Approximate values from a learned model for known or invented materials (not first-principles results)

compound, symmetry, case, functional, work function Φ [eV]
radium strontium ruthenium oxide (Ra2SrRuO6), Fm-3m, (110) surface plane, ML-r²SCAN, 4.15
intermetallic RuMg2Al(112) slab, P4/mmm, -, ML-GGA-PBEsol, 3.96